Estimated by a model fitted to DFT

1. trigonal PtSe₂(0001) on top of tetragonal CoGa₃(100): ML-r2SCAN+rVV10 work of separation 0.97 J m-2